Output of a DFT surrogate:

[ML-r2SCAN] Al3C3Co2FeHf (I4mm): formation energy from the elements = -0.2 eV/atom
[ML-r2SCAN+rVV10] Ag3Cu2Ga3O6Sn (Pm): predicted electronic band gap = 0.0 eV
[ML-HSE06 + SOC] Mg0.125Zn0.875O/Al0.5625Ga0.4375N on GaN(0001) (remark: this method failed a lab check): ΔEv (Mg0.125Zn0.875O relative to Al0.5625Ga0.4375N) = 0.4 eV
[ML-r2SCAN] La3SrTe4 (Cmmm): bulk modulus = 52 GPa